The following values are all machine-learning estimates of the named functional's results, rather than calculations or measurements. Some random noise has been added.

Result for the Bi(0001)/CoSi2(110) (fluorite structure) interface with S at 3.3 atoms per nm² (remark: this method has passed no lab check, and failed one on pairs that react), estimated r2SCAN+rVV10 level, relaxed work of separation (cost per unit area of detaching the film, with the impurity on the more favourable face): about 0.55 J/m2.
Note that the estimated r2SCAN interfacial segregation energy (energy at the preferred interface site, taking the semiconductor interior as zero) for Te substituting for Si at the interface of TiSb on Si(001) (remark: an idealized interface) is about -2.3 eV.
Within the estimated r2SCAN approximation, the segregation energy (best interface site versus semiconductor bulk, negative values favour pile-up) for an extra Ni atom between lattice sites where ZrSi2 (C49) meets Ge(001) (remark: an idealized interface) takes the value -1.98 eV.
The estimated r2SCAN data give the segregation energy (negative when the best interface site is more stable than a site inside the semiconductor) for B occupying one Si site at the interface of SiGe(110) with an overlayer of Nb3Au2 (remark: an idealized interface) as about -1.3 eV.
For the Cu(111)/LaGaO3(100) (orthorhombic perovskite structure) junction incorporating 9.4 atoms of N per square nanometre (remark: not checked against measurements), the impurity-modified work of separation expected from estimated r2SCAN is 0.0 J/m².
Method: estimated HSE06; property: complex binding energy (sum of the two neutral formation energies minus that of the neutral pair); structure: one Ta atom in an interstitial position directly beside the Na-on-Ge substitution in SiGe (F-43m); value: about 2.8 eV.
For the vacancy-centred B4V cluster in germanium, estimated HSE06 gives the total association energy (energy released when the vacancy and all dopants come together, all species neutral) as 0.4 eV.
According to estimated r2SCAN+rVV10, the relaxed work of separation (impurity left on the energetically preferred surface) for the Cd(0001)/FeSi-type CoSi(110) interface with F at a dose of 8.6e14 cm^-2 (remark: this method has passed no lab check, and failed one on pairs that react) equals 0.4 J/m2.
With the estimated HSE06 functional, the neutral complex binding energy for the Cl_P substitutional defect directly beside the Sc_i defect in zinc-blende InP works out to 0.09 eV.
Entry for an extra Ta atom between lattice sites at the Si(001) face beneath a layer of amorphous Ga0.9Al0.1O1.5 (remark: an idealized interface; a learned potential made the glass): estimated r2SCAN dopant segregation energy (positive if the dopant prefers the semiconductor interior to every interface site) = -4.0 eV.
With exchange and correlation described by estimated r2SCAN+rVV10, the work of separation after relaxation for Cr(110) in contact with Si2N2O(110) (sinoite structure) across an interface containing N at a dose of 1.3e15 cm^-2 (remark: this method failed its lab check) is 1.35 J/m2.
In the case of a defect pair in Si2N2O with the Pd-on-N substitution next to Li at an interstitial site, the binding energy (cost of moving the two defects far apart, all species neutral) from estimated HSE06 is about 4.1 eV.
Evaluating the relaxed separation work (lower of the values for leaving the impurity on the film or on the substrate) for Os(0001)/ZrO2-ended BaZrO3(001) (cubic perovskite structure) with 5.7e14 Cl atoms per square centimetre between film and substrate (remark: not checked against measurements) with estimated r2SCAN gives about 0.2 J/m2.
If you need the segregation energy (final minus initial energy as the dopant leaves the semiconductor interior for the best interface site) for a single Be atom replacing Si at an interface site in the TaGe2/Si(001) stack (remark: an idealized interface), estimated r2SCAN gives -1.73 eV.
Going by estimated r2SCAN+rVV10, the interfacial work of separation (both surfaces relaxed, impurity retained by the one that binds it more strongly) for a layer of Sb(0001) on a substrate of B-ended ScB2(11-21) (aluminium diboride structure) with a sheet density of 6.7e14 Cr atoms per cm² sandwiched between them (remark: this method has passed no lab check, and failed one on pairs that react) should be 2.0 J/m2.
The pair binding energy (energy of the isolated neutral defects minus that of the neutral pair) that estimated HSE06 assigns to substitutional O on the Si site and the Cu interstitial side by side in SiGe, ordered as zinc blende (the real alloy is random) is 1.8 eV.
